A fitted model's guesses for real and hypothetical materials (not calculations):

orthorhombic ReTlOCl4 (Pbcm), (100) face | ML-DFT-r2SCAN | predicted gap at face: 0.61 eV
BaSiO3 (C2/c), (010) surface | ML-DFT-r2SCAN | predicted gap at face: 4.02 eV
trigonal W2ZrHf3Se9O3 (P-3m1), (01-11) face | ML-DFT-r2SCAN | predicted gap at face: 0.34 eV
monoclinic IrP2 (P21/c), (100) face | ML-DFT-r2SCAN | predicted gap at face: 0.21 eV
cubic Bi3Mg6As (Ia-3), (111) face | ML-r2SCAN+rVV10 | predicted gap at face: 0.75 eV
Ga2ZrF6 (C2/m), (31-1) surface | ML-r2SCAN+rVV10 | predicted gap at face: 2.45 eV
rhombohedral In4Ba3O9 (R32), (10-11) face | ML-DFT-r2SCAN | predicted gap at face: 1.99 eV
Sr2Cu(AsO4)2 (C2/m), (001) surface | ML-DFT-r2SCAN | predicted gap at face: 1.75 eV
CaAl2CO2 (P-3m1), (0001) surface | ML-DFT-r2SCAN | predicted gap at face: 0.78 eV
triclinic MoHf2O6 (P-1), (010) face | ML-r2SCAN+U | predicted gap at face: 0.68 eV
rhombohedral Al10CdO16 (R3m), (11-20) face | ML-DFT-r2SCAN | predicted gap at face: 3.35 eV
monoclinic BeNa2GeO4 (P21/c), (102) face | ML-DFT-r2SCAN | predicted gap at face: 4.09 eV